# Predictions of a model fitted to DFT for known or invented materials (not calculations)

ML-r2SCAN with HSE06 band edges run on interface between ZrCr2 and ZnO(10-10) (remark: this method failed a lab check) finished: electron Schottky barrier = -0.14 eV